ML-r²SCAN predicts that LaScPd4Zn2 (R-3m) has a plasmonic quality factor −ε_1/ε_2 at 633 nm of 0.52.

ML-r²SCAN+U predicts that cesium rubidium tungsten fluoride (CsRbWF6) (No. 163) has a largest frequency gap in the phonon band structure of 124 cm^-1.

ML-r²SCAN gives AlZn3GaGe3N8 (No. 81) an in-plane (ab) electron effective mass of 0.210 m_0.

ML-r²SCAN predicts that P2H10C8O3 (No. 14) has an E_CB2 − E_CB1 of 0.00 eV.